Estimates for ideal, clean interfaces

a hexagonal niobium disilicide (0001)/orthorhombic SrCaGe(001) stack was studied in estimated r²SCAN+rVV10 (remark: this method failed a lab check: work of separation), where its work of separation W_sep equals 1.6 J m⁻².

Within estimated r²SCAN+rVV10, a hexagonal LiPd(0001)/tetragonal dizirconium silicide (101) stack is found to have a work of separation W_sep of 3.49 J m⁻².

a γ-Ni(110)/cubic trivanadium silicide (100) stack was studied in estimated r²SCAN+rVV10, where its work of separation W_sep equals 4.98 J m⁻².

an orthorhombic ScAlN2(100) [wurtzite (11-20)]/tetragonal scandium vanadate (110) stack was studied in estimated r²SCAN+rVV10, where its work of separation W_sep equals 1.44 J m⁻².

Within estimated r²SCAN+rVV10, a body-centered cubic niobium(110)/hexagonal tungsten disulfide (0001) stack (remark: this method failed a lab check: work of separation) is found to have a work of separation W_sep of 1.46 J m⁻².

Im-3m Cs(110) on Ia-3 Ho2O3(110) was studied in estimated r²SCAN+rVV10 (remark: this method failed a lab check: work of separation), where its work of separation W_sep equals 0.77 J m⁻².

Within estimated r²SCAN+rVV10, a cubic zirconium nitride (100)/tetragonal chromium dioxide (100) stack is found to have a work of separation W_sep of 3.25 J m⁻².

Within estimated r²SCAN+rVV10, an orthorhombic barium bromide (100)/orthorhombic Ca3VN3(100) stack is found to have a work of separation W_sep of 0.91 J m⁻².